Q: What does ML-HSE06 give for Ca2BN3 (space group P-1)?
A: The predicted Eg is 2.9 eV.

Task: estimate the ML-HSE06 result for monoclinic TePoCl (space group C2/m).
Answer: predicted Eg 0.5 eV

Task: estimate the ML-HSE06 result for KBa2NaTl4I10 (space group Ibam).
Answer: predicted Eg 3.7 eV

Task: estimate the ML-HSE06 result for rhombohedral Sr3Ca4MoO14 (space group R32).
Answer: predicted Eg 3.0 eV